Approximate values: calculated results with some random noise added.

With exchange and correlation described by approximate r²SCAN, the pairing energy (energy released on pairing) for C(i)^{×} + C(i)^{•} -> (C(i)–C(i))^{•} for a C–C defect pair (C(i)–C(i)) in 4H-SiC is 5.1 eV.
Note that the approximate HSE transfer energy from bulk Si to bulk Ge for substitutional Sn on Ge or Si sites at the Ge/Si(111) interface (at a coverage of 1.95 × 10¹⁴ atoms cm⁻²) is about 0.00 eV.
The conduction-band offset (Si minus Ba2NF) obtained with approximate r2SCAN+rVV10 with HSE06 band edges for cubic Si (100) grown on rhombohedral Ba2NF (10-14) is -0.4 eV.
Approximate r²SCAN formation energy of a vacancy for Ni-vacancy-assisted migration of Ni-site Pt in fcc Ni: about 1.2 eV.
The predicted pairing energy (energy released on pairing) for neutral defects for Ga on Zr's site next to Hf on Zr's site in monoclinic ZrO2 (P21/c), using approximate HSE, is 0.2 eV.
This section concerns Ta-vacancy-assisted migration of Ta-site Ag in rock-salt TaC (remark: The lowest form has the vacancy as far from the guest as the definition allows, so they may repel, and be kept together only by the definition), whose three-dimensional migration energy in approximate r²SCAN is about 4.8 eV.
Turning to Li migration by the interstitial mechanism in SrTiO3 (I4/mcm, tetragonal, charge +1), the approximate r²SCAN three-dimensional migration energy amounts to about 0.8 eV.
Going by approximate r2SCAN+rVV10, the W_sep for tetragonal CoPt (001)/tetragonal BaNb7O9 (001) should be about 2.07 J m⁻².
The approximate r²SCAN energy of segregation to the interface from within GaAs for Sb substituting for As at the Al0.5Ga0.5As/GaAs(001) heterointerface (at a coverage of 0.78 × 10¹⁴ atoms cm⁻²) is about 0.00 eV.
Based on approximate r²SCAN, the Gibbs free energy of grain boundary segregation for O dissolved in W at 700 K is estimated at -3.2 eV.
For the energy of segregation to the interface from within GaP of the oxygen interstitial defect at the interface formed by GaP on the (001) face of silicon (at a coverage of 1.69 × 10¹⁴ atoms cm⁻²), approximate r²SCAN yields about -1.58 eV.
